According to ML-r2SCAN+rVV10, a-Ga0.81Si0.19O1.59 (remark: a learned potential made the glass) has a material density of 4.5 g/cm3.
According to ML-r2SCAN+rVV10, a-Ge0.53Te0.22Se0.15Sb0.1 (remark: a learned potential made the glass) has a material density of 5.3 g/cm3.
According to ML-r2SCAN+rVV10, a-Se0.43As0.33Ag0.24 (remark: a learned potential made the glass) has a material density of 5.8 g/cm3.
According to ML-r2SCAN+rVV10, amorphous Al81Si13Hf6 oxynitride with 26% N (remark: a learned potential made the glass) has a material density of 3.6 g/cm3.
At the ML-r2SCAN+rVV10 level, amorphous Hf64Zr36 oxynitride with 10% N (remark: a learned potential made the glass) shows a material density of 8.2 g/cm3.
According to ML-r2SCAN+rVV10, amorphous N52Si44Ba4 oxide (remark: a learned potential made the glass) has a material density of 3.0 g/cm3.
At the ML-DFT (r2SCAN) level, amorphous Co0.83B0.09P0.08 alloy (remark: a learned potential made the glass) shows a material density of 8.3 g/cm3.
At the ML-r2SCAN+rVV10 level, amorphous Si61Ti13Al13Ni13 oxynitride with 30% N (remark: a learned potential made the glass) shows a material density of 3.0 g/cm3.
At the ML-r2SCAN+rVV10 level, amorphous Si54Ga21B14Al11 oxide (remark: a learned potential made the glass) shows a material density of 2.7 g/cm3.
At the ML-r2SCAN+rVV10 level, a-Te-Ge-Al (20 at.% Ge and 20 at.% Al, balance Te) (remark: a learned potential made the glass) shows a material density of 5.0 g/cm3.
According to ML-r2SCAN+rVV10, a-Al0.9Ge0.1O1.55 (remark: a learned potential made the glass) has a material density of 3.4 g/cm3.
According to ML-DFT (r2SCAN), amorphous Hf0.58Ni0.42 alloy (remark: a learned potential made the glass) has a material density of 12.7 g/cm3.
At the ML-r2SCAN+rVV10 level, amorphous Zr39Si27Al22Hf12 oxide (remark: a learned potential made the glass) shows a material density of 4.6 g/cm3.
According to ML-r2SCAN+rVV10, amorphous Si69Mg21B10 oxynitride with 38% N (remark: a learned potential made the glass) has a material density of 2.7 g/cm3.
At the ML-r2SCAN+rVV10 level, a-Sn0.36In0.28Hf0.27Mg0.09O1.77 (remark: a learned potential made the glass) shows a material density of 7.3 g/cm3.
At the ML-r2SCAN+rVV10 level, a-Zr0.59Ti0.24Nb0.17O2.08 (remark: a learned potential made the glass) shows a material density of 5.0 g/cm3.
At the ML-r2SCAN+rVV10 level, amorphous Sb54Sr36La10 oxynitride with 38% N (remark: a learned potential made the glass) shows a material density of 5.3 g/cm3.
At the ML-r2SCAN+rVV10 level, a-Te0.68Se0.2Ge0.12 (remark: a learned potential made the glass) shows a material density of 5.3 g/cm3.
According to ML-r2SCAN+rVV10, a-Si0.69Zn0.22Ca0.09O1.69 (remark: a learned potential made the glass) has a material density of 2.8 g/cm3.
According to ML-r2SCAN+rVV10, a-Ge0.36Sb0.34Hf0.3 (remark: a learned potential made the glass) has a material density of 8.7 g/cm3.
According to ML-r2SCAN+rVV10, amorphous Ta45La45Bi10 oxide (remark: a learned potential made the glass) has a material density of 7.4 g/cm3.
According to ML-r2SCAN+rVV10, a-Y0.4Si0.37Zr0.23O1.8 (remark: a learned potential made the glass) has a material density of 4.3 g/cm3.
According to ML-r2SCAN+rVV10, a-In0.89Zn0.06Ge0.05O1.49 (remark: a learned potential made the glass) has a material density of 6.7 g/cm3.
At the ML-r2SCAN+rVV10 level, a-Zr0.49W0.32Ti0.19O2.32 (remark: a learned potential made the glass) shows a material density of 5.5 g/cm3.